Predictions of a model fitted to DFT for real and hypothetical materials (not first-principles results)

## Nb2IrZn in Pmmm
ML-r2SCAN meta-GGA results
E$_{coh}$ per atom: 5.75 eV per atom

## tetragonal CoIrSi$_4$ in I4$_1$/amd
ML-r2SCAN meta-GGA results
E$_{coh}$ per atom: 5.55 eV per atom